Machine-learning estimates, not calculations

surrogate HSE06 predicts that As substituting for Si next to a Mn atom at an interstitial site in diamond cubic Si (remark: shallow levels aren't counted) has a +1/0 level relative to the VBM of 0.86 eV.
ML-estimated HSE06 predicts that the 0 state of Hf(i) in Ge (diamond-cubic) has a long-range migration barrier of 1.77 eV.